Surrogate-model predictions

With surrogate HSE06, we obtain for the Ba_Hf–C_Hf pair in monoclinic HfO2 (remark: shallow levels aren't counted) a transition level below conduction band (-2/-4) of 0.95 eV.